Estimates for ideal, clean interfaces

At the ML-predicted r²SCAN+rVV10 level, Fm-3m TbAs(100) on P63/mmc Cd(0001) shows a work of separation of 0.8 J/m².
At the ML-predicted r²SCAN+rVV10 level, ZrGe2(010)/CuS2(110) shows a work of separation of 2.6 J/m².
At the ML-predicted r²SCAN+rVV10 level, LaCuO3(11-20)/Te(10-10) (remark: this method failed a lab check: work of separation) shows a work of separation of 0.6 J/m².
According to ML-predicted r²SCAN+rVV10, CaGeN2(110)/SnSb2Te4(0001) has a work of separation of 0.4 J/m².
According to ML-predicted r²SCAN+rVV10, tetragonal BaTiO3(100)/CuScO2(11-20) has a work of separation of 1.7 J/m².
According to ML-predicted r²SCAN+rVV10, Ca(111) on Sr-ended SrHfO3(010) (orthorhombic perovskite structure) (remark: this method failed a lab check: a work of adhesion's change between two substrates) has a work of separation of 1 J/m².
According to ML-predicted r²SCAN+rVV10, Cr3C(010)/monoclinic HfO2(10-1) (remark: this method failed a lab check: work of separation) has a work of separation of 2.7 J/m².
At the ML-predicted r²SCAN+rVV10 level, PtSn2(110)/TaN(10-10) (P-6m2) shows a work of separation of 0.8 J/m².
At the ML-predicted r²SCAN+rVV10 level, Na(110)/Cs(100) shows a work of separation of 0.2 J/m².
At the ML-predicted r²SCAN+rVV10 level, the HfC(001)–Al(111) interface (remark: this method has passed no lab check, and failed one on pairs that react) shows a work of separation of 2.3 J/m².
At the ML-predicted r²SCAN+rVV10 level, Im-3m Fe(110) on I4/mmm WSi2(110) shows a work of separation of 4.7 J/m².
According to ML-predicted r²SCAN+rVV10, C2/m TaSb2(10-1) on Pm-3m Cu3Au(111) has a work of separation of 1.6 J/m².
At the ML-predicted r²SCAN+rVV10 level, Ti2AlN(0001)/TiAl3(112) shows a work of separation of 3.9 J/m².
At the ML-predicted r²SCAN+rVV10 level, TiTc(110)/LaYO3(001) (remark: this method failed a lab check: work of separation) shows a work of separation of 2 J/m².
According to ML-predicted r²SCAN+rVV10, HoTl(111)/Ca3PN(110) (remark: this method failed a lab check: work of separation) has a work of separation of 1.4 J/m².
According to ML-predicted r²SCAN+rVV10, CdF2(111)/RbLuO2(10-14) has a work of separation of 0.9 J/m².
According to ML-predicted r²SCAN+rVV10, La2BiO2(103)/Bi(0001) has a work of separation of 0.6 J/m².
At the ML-predicted r²SCAN+rVV10 level, Ir4Si5(001)/B6As(0001) (remark: this method failed a lab check: work of separation) shows a work of separation of 3.4 J/m².
According to ML-predicted r²SCAN+rVV10, SrTl(110)/PtAl(110) has a work of separation of 2.3 J/m².
According to ML-predicted r²SCAN+rVV10, hexagonal MoTe2(0001)/InGaSb2(001) [zincblende (100)] has a work of separation of 0.3 J/m².
At the ML-predicted r²SCAN+rVV10 level, In(001)/Y2C(0001) shows a work of separation of 2.2 J/m².
According to ML-predicted r²SCAN+rVV10, P6/mmm LaCu2(10-11) on P4/mmm MnPt(001) has a work of separation of 2.9 J/m².
According to ML-predicted r²SCAN+rVV10, Pm-3m PrB6(111) on Pm-3m NbO(100) has a work of separation of 2.9 J/m².
According to ML-predicted r²SCAN+rVV10, P63/mmc Ti2InN(0001) on Pnma YScO3(110) (remark: this method failed a lab check: work of separation) has a work of separation of 2.2 J/m².
According to ML-predicted r²SCAN+rVV10, LaZn5(10-10)/Al(100) has a work of separation of 2.5 J/m².
According to ML-predicted r²SCAN+rVV10, KNbO3(010)/Ba3V2O8(01-12) has a work of separation of 1.1 J/m².
According to ML-predicted r²SCAN+rVV10, cubic ZnS(110)/Cu2SnS3(010) has a work of separation of 1.3 J/m².
According to ML-predicted r²SCAN+rVV10, HoMg(100)/LaTe(100) has a work of separation of 1.3 J/m².
At the ML-predicted r²SCAN+rVV10 level, the V2C(110)–Pt(001) interface (remark: this method has passed no lab check, and failed one on pairs that react) shows a work of separation of 5.3 J/m².
According to ML-predicted r²SCAN+rVV10, NbAs(103)/Sr2NBr(0001) (remark: this method failed a lab check: work of separation) has a work of separation of 0.4 J/m².
At the ML-predicted r²SCAN+rVV10 level, MoSi2(001)/LaH2(110) shows a work of separation of 1.9 J/m².
According to ML-predicted r²SCAN+rVV10, AuSn(10-11)/TiRe(100) has a work of separation of 3.7 J/m².